# Predictions of a model fitted to DFT for real and hypothetical materials

We ran ML-DFT (r2SCAN) on Cu3Tc8Pd3Au2 (space group Imm2) and found that its formation energy is 0.03 eV/atom. When C32H36Br2N4 (space group P-1) is calculated with ML-r²SCAN+rVV10, the formation energy is -0.04 eV/atom. We ran ML-DFT (r2SCAN) on Ir2Ga3 (space group Pbcn) and found that its formation energy is -0.45 eV/atom. We ran ML-DFT (r2SCAN) on Ac2PtSn6 (space group Cmmm) and found that its formation energy is -0.64 eV/atom. We ran ML-r²SCAN+rVV10 on Cd2MgTe3 (space group Cc) and found that its formation energy is -0.68 eV/atom. We ran ML-DFT (r2SCAN) on Cr2Rh6Pd (space group C2/m) and found that its formation energy is -0.07 eV/atom. When Cu4Hf3O8 (space group R-3m) is calculated with ML-DFT (r2SCAN), the formation energy is -2.36 eV/atom. We ran ML-DFT (r2SCAN) on Er2Ti7W2N14 (space group P6_3/mmc) and found that its formation energy is -1.51 eV/atom.